Neural-network predictions (not first-principles results):

[an ML model of a dielectric-dependent hybrid with spin–orbit coupling] CaZr0.25Ti0.75O3/LaAl0.25Sc0.75O3 on AgTaO3(001) (remark: this method failed a lab check): conduction-band edge of the second layer above that of the first layer = 2.44 eV
[ML-r²SCAN+rVV10] BL In2Te5 (remark: this method failed a lab check): interlayer separation energy = 0.283 J/m^2